ML-r2SCAN+rVV10 predicts that BiCu2InSe4 (bismuth copper indium selenide) [I-42m, No. 121] has an energy difference between the first and second conduction bands of 0.56 eV.
ML-r²SCAN gives Ag4 Hf1 Na2 Pb1 S6 [P2_1, No. 4] an energy difference between the first and second conduction bands of 0.25 eV.
ML-r2SCAN+rVV10 gives Ag2Al2PbSe6 [Cc] an energy difference between the first and second conduction bands of 0.60 eV.
ML-r²SCAN gives Ca2 Hf1 Mg5 Mo1 N8 [Pc, No. 7] an energy difference between the first and second conduction bands of 0.08 eV.
ML-r2SCAN+rVV10 gives B2 S6 Sr3 [R-3c, No. 167] an energy difference between the first and second conduction bands of 0.02 eV.
ML-r2SCAN+rVV10 gives C11H9BrI2O2 [P-1, No. 2] an energy difference between the first and second conduction bands of 0.08 eV.
ML-r²SCAN predicts that Ga2 Mg1 O6 Si1 [P2_1/c, No. 14] has an energy difference between the first and second conduction bands of 1.88 eV.
ML-r2SCAN+rVV10 predicts that Cs5InI6 (cesium indium iodide) [C2/m, No. 12] has an energy difference between the first and second conduction bands of 0.29 eV.